The ML-estimated band gap of Sr0.85Mn0.15Ru2O6 (room temperature) is 0.07 eV.

The ML-estimated band gap of Gd3Co0.9Ni0.1GaS7 (room temperature) is 1.88 eV.

The ML-estimated band gap of GeSb2Se4 (room temperature) is 0.13 eV.

The ML-estimated band gap of CsH3Fe (room temperature) is 2.28 eV.

The ML-estimated band gap of NaAg5Se3 (room temperature) is 0.70 eV.

The ML-estimated band gap of Sr3Bi2WO9 (room temperature) is 4.11 eV.

The ML-estimated band gap of Hg0.8Sn0.2Se (room temperature) is 0.65 eV.

The ML-estimated band gap of ZnCu1.68SiAg0.32S4 (room temperature) is 3.05 eV.